Predictions of a model fitted to DFT for known or invented materials.

Compound & Space group & Case & Method & Remark & Result \\
\hline
chromium tantalum fluoride (CrTa$_{2}$F$_{12}$) & P-1 & - & ML-r2SCAN+U & - & dE_g/dP -103 meV/GPa \\
La$_{5}$Zn$_{4}$Rh intermetallic & P4/mmm & - & ML-DFT-r2SCAN & - & single-crystal elastic constant C12 44 GPa \\
CsNO$_{3}$ & Pnma & - & ML-r2SCAN + SOC & - & valence-band spin splitting Δ$_{v}$ 0.00 meV \\
AlBiS$_{2}$Se & P2$_{1}$/m & temperature: 300 K & ML-r2SCAN+rVV10 & - & heat-capacity-weighted anharmonic phonon linewidth as a percentage of frequency 2.81 \\
ScV$_{5}$Ga$_{5}$ intermetallic & C2/m & - & ML-DFT-r2SCAN & - & cohesive energy per atom 4.13 eV per atom \\
lanthanum tantalum silicide (La$_{2}$Ta$_{3}$Si$_{4}$) & P2$_{1}$/c & - & ML-DFT-r2SCAN & - & optical reflectivity R at 650 nm 49.5 % \\
Cd$_{4}$InP$_{2}$Pd$_{16}$Tl$_{3}$ & P4mm & - & ML-DFT-r2SCAN & - & lightness (L*) 81.6 \\
palladium tin phosphide (PdSn$_{2}$P$_{3}$) & Imm2 & - & ML-DFT-r2SCAN & - & largest frequency gap in the phonon band structure 41 cm⁻¹ \\
palladium gold germanide (Pd$_{5}$AuGe) & Cmmm & - & ML-DFT-r2SCAN & - & absorption cross section per particle volume (C$_{abs}$/V) for a small sphere immersed in water, 700 to 1350 nm 4.80 μm²/μm³ \\
LiSn intermetallic & R3m & - & ML-DFT-r2SCAN & - & Im ε$_{inter}$ at ħω = 5 eV 5.04 \\
ZrCuGa$_{2}$ intermetallic & F-43m & - & ML-DFT-r2SCAN & - & ν 0.334 \\
titanium rhodium antimonide (TiRhSb) & F-43m & temperature: 300 K & ML-DFT-r2SCAN & - & median heat-carrier speed 2.72 km s⁻¹ \\
zinc-blende NY & - & N self-interstitial ($\mathrm{N_{i}}$) & ML-r2SCAN with HSE06 band edges & further charges may be stable & E$_{CBM}$ - E(+/0) 1.92 eV \\
Ni$_{3}$Al intermetallic & Pm-3m & - & ML-DFT-r2SCAN & - & reflection dip wavelength λ$_{dip}$ 540 nm \\
aluminum gold sulfide (Al$_{2}$Au$_{4}$S$_{3}$) & Pmmn & temperature: 300 K & ML-DFT-r2SCAN & - & median heat-carrier speed 1.31 km s⁻¹ \\
BaSiB2Te6 & P1 & - & ML-r2SCAN + SOC & - & spin-splitting coefficient α$_{CB}$ 0.2586 eV Å \\
Al$_{2}$O$_{14}$Si$_{3}$Sr$_{5}$ & P1 & neutral vacant O site ($\mathrm{Va_{O}}$) & ML-DFT-r2SCAN & - & ΔM$_{tot}$ per vacancy -0.001 μB \\
As$_{4}$FH$_{3}$O$_{4}$ & Pbcn & - & ML-r2SCAN+rVV10 and r2SCAN & - & centre of the most intense infrared absorption band 1443 cm⁻¹ \\
Pm-3m FeCo(110) on P63/mmc WSe2(0001), fit 2 & - & - & ML-r2SCAN+rVV10 & - & interface dipole potential step ΔV 0.73 eV \\
C26H10F2N4Te2 & P21 & - & ML-r2SCAN+rVV10 & - & bulk modulus under hydrostatic loading 13 GPa \\
Ag$_{2}$GeS$_{4}$Sn & Pmn2$_{1}$ & - & ML-DFT-r2SCAN & - & estimated direct gap E$_{g}$,dir with spin-orbit coupling included 1.89 eV \\
Ca$_{3}$SiO(001)/trigonal Si$_{3}$N$_{4}$(10-10) interface & - & - & ML-r2SCAN+rVV10 & - & interface dipole potential step ΔV -2.15 eV \\
FrEuPS4 & P21/m & - & ML-DFT-r2SCAN & - & estimated direct gap E$_{g}$,dir with spin-orbit coupling included 0.40 eV \\
BaOSb$_{2}$Sr$_{3}$ & I4mm & - & ML-r2SCAN and r2SCAN+rVV10 & - & optical refractive index 2.71 \\
La$_{2}$AuHf$_{6}$ intermetallic & Amm2 & - & ML-DFT-r2SCAN & - & lowest plasma frequency ω$_{p}$ 1.67 eV \\
As$_{2}$Au$_{5}$Si$_{5}$Te$_{8}$ & C2/m & - & ML-r2SCAN+rVV10 & - & ħω_p (intraband, unscreened) 2.30 eV \\
U2Ag2I & P63/mmc & - & ML-DFT-r2SCAN & - & largest atomic magnetic moment 2.73 μB \\
Ge$_{2}$K$_{4}$Na$_{2}$O$_{15}$Si$_{4}$ & P-1 & - & ML-DFT-r2SCAN & - & estimated dE_g/d ln V -3.51 eV \\
Sc$_{4}$Ti$_{5}$Ag$_{2}$ intermetallic & R-3 & - & ML-DFT-r2SCAN & - & DOS(E$_{F}$) 0.81 per eV per atom \\
P-3m1 La2O2Se(0001) on P-3m1 HfSe2(0001) & - & - & ML-r2SCAN+rVV10 & - & interface dipole potential step ΔV -0.42 eV \\
strontium zinc antimonide (Sr$_{2}$ZnSb$_{2}$) & Ibam & - & ML-r2SCAN+rVV10 and r2SCAN & - & effective mass of the electron polaron 0.52 mₑ \\
NaBrO3 & R3m & - & ML-DFT-r2SCAN & - & electronic part of the polarisability (α$_{el}$) 6.32 Å³ per formula unit \\